Machine-learning estimates, not calculations

According to ML-estimated r2SCAN+rVV10, Fm-3m CaS(100) on C2/m Y2Si2O7(110) has a work of separation per unit area of 0.8 J m-2. At the ML-estimated r2SCAN+rVV10 level, YPd3(111) on top of TbAs(100) shows a work of separation per unit area of 2.1 J m-2. According to ML-estimated r2SCAN+rVV10, Ti2N(110) on top of WC(10-10) has a work of separation per unit area of 5 J m-2. At the ML-estimated r2SCAN+rVV10 level, I4/mmm HfH2(101) on P63/mmc Ru(10-10) shows a work of separation per unit area of 4.1 J m-2. According to ML-estimated r2SCAN+rVV10, MgI2(0001) on top of NiCl2(0001) has a work of separation per unit area of 0.2 J m-2. According to ML-estimated r2SCAN+rVV10, Ta5N6(0001) on top of CoPt(001) has a work of separation per unit area of 2.9 J m-2. At the ML-estimated r2SCAN+rVV10 level, Nb3S4(10-10) on top of Co2MnGe(110) shows a work of separation per unit area of 1.9 J m-2. According to ML-estimated r2SCAN+rVV10, SrPd5(0001) on top of LiBr(110) (remark: this method failed a lab check: work of separation) has a work of separation per unit area of 0.8 J m-2. According to ML-estimated r2SCAN+rVV10, NiPS3(001) on top of AgCoO2(0001) has a work of separation per unit area of 1 J m-2. At the ML-estimated r2SCAN+rVV10 level, YZn(100) on top of BaI2(101) (remark: this method failed a lab check: work of separation) shows a work of separation per unit area of 0.6 J m-2. At the ML-estimated r2SCAN+rVV10 level, PaAs(100) on top of AlGaAs2(100) [zincblende (110)] (remark: this method failed a lab check: work of separation) shows a work of separation per unit area of 1.1 J m-2. According to ML-estimated r2SCAN+rVV10, a film of Pd(001) on V-terminated A15-type V3Si(001) (remark: this method has passed no lab check, and failed one on pairs that react) has an interface separation energy of 5 J m-2.